Surrogate-model predictions for possibly hypothetical materials (not first-principles results):

[ML-DFT-r2SCAN] CdF₆HgSc (C2/m, #12): mean electron effective mass = 1.45 m_e
[ML-DFT-r2SCAN] SrZr3Zn2O9 (P21/c): mean electron effective mass = 1.26 m_e